ML-r2SCAN+rVV10 gives amorphous Al₀.₅₆Sr₀.₄₄O₀.₃₇₁N₀.₆₀₆ (remark: a learned potential made the glass) a density of 3.82 g/cc.
ML-r2SCAN+rVV10 gives amorphous Al₀.₇₆B₀.₂₄O₁.₀₇₂N₀.₂₈₅ (remark: a learned potential made the glass) a density of 2.89 g/cc.
ML-r2SCAN+rVV10 predicts that amorphous (SrO)₀.₆₃(TiO₂)₀.₂₈(SiO₂)₀.₀₉ (remark: a learned potential made the glass) has a density of 4.16 g/cc.
ML-r2SCAN+rVV10 predicts that amorphous Si₄Te₈₈Se₈ (remark: a learned potential made the glass) has a density of 5.50 g/cc.
ML-r2SCAN+rVV10 gives amorphous (Al₂O₃)₀.₇₀₉(HfO₂)₀.₂₉₁ (remark: a learned potential made the glass) a density of 4.59 g/cc.
ML-r2SCAN+rVV10 predicts that amorphous Hf₀.₅Ta₀.₃₅Ba₀.₁₅O₁.₃₂₆N₀.₄₆₆ (remark: a learned potential made the glass) has a density of 8.58 g/cc.
ML-r2SCAN+rVV10 predicts that amorphous Ge₁₇Si₃₀Te₁₃Se₄₀ (remark: a learned potential made the glass) has a density of 3.92 g/cc.
ML-r2SCAN+rVV10 gives amorphous Si38Mg37Ba25 oxynitride with 19% N (remark: a learned potential made the glass) a density of 3.79 g/cc.
ML-r2SCAN predicts that amorphous Ni67Pd33 (remark: a learned potential made the glass) has a density of 10.17 g/cc.
ML-r2SCAN+rVV10 gives amorphous Hf₀.₈₅Pb₀.₁₅O₀.₇₂₂N₀.₇₅₂ (remark: a learned potential made the glass) a density of 9.76 g/cc.
ML-r2SCAN+rVV10 predicts that amorphous Ba₃₈Sn₁₂Te₅₀ (remark: a learned potential made the glass) has a density of 5.38 g/cc.
ML-r2SCAN+rVV10 gives amorphous La₀.₈₄Al₀.₁₆O₁.₁₆₇N₀.₂₂₂ (remark: a learned potential made the glass) a density of 5.89 g/cc.
ML-r2SCAN+rVV10 predicts that amorphous Al92Sr8 oxynitride with 47% N (remark: a learned potential made the glass) has a density of 3.23 g/cc.
ML-r2SCAN predicts that amorphous Ni₃₅Ge₃₅B₃₀ (remark: a learned potential made the glass) has a density of 6.43 g/cc.
ML-r2SCAN gives amorphous W₄₉Co₅B₄₆ (remark: a learned potential made the glass) a density of 14.64 g/cc.
ML-r2SCAN+rVV10 gives amorphous Ge₇₆P₂₄ (remark: a learned potential made the glass) a density of 4.76 g/cc.
ML-r2SCAN+rVV10 gives amorphous (ZrO₂)₀.₅₉₂(La₂O₃)₀.₁₈₃(HfO₂)₀.₂₂₅ (remark: a learned potential made the glass) a density of 6.45 g/cc.
ML-r2SCAN+rVV10 gives amorphous (SiO₂)₀.₆₇(HfO₂)₀.₁₇(ZrO₂)₀.₁₆ (remark: a learned potential made the glass) a density of 3.71 g/cc.
ML-r2SCAN+rVV10 gives amorphous Sn₄As₂₆Te₇₀ (remark: a learned potential made the glass) a density of 5.57 g/cc.
ML-r2SCAN+rVV10 predicts that amorphous Sn₆Ge₃₇S₅₇ (remark: a learned potential made the glass) has a density of 3.48 g/cc.
ML-r2SCAN+rVV10 gives amorphous Lu50Ti50 oxide (remark: a learned potential made the glass) a density of 6.73 g/cc.
ML-r2SCAN+rVV10 predicts that amorphous Si₀.₇₃Y₀.₂₂Ca₀.₀₅O₀.₉₃₉N₀.₆₀₁ (remark: a learned potential made the glass) has a density of 3.36 g/cc.
ML-r2SCAN gives amorphous Sr₆₂Cu₃₈ (remark: a learned potential made the glass) a density of 3.73 g/cc.
ML-r2SCAN+rVV10 predicts that amorphous (HfO₂)₀.₉₈₅(Y₂O₃)₀.₀₁₅ (remark: a learned potential made the glass) has a density of 9.41 g/cc.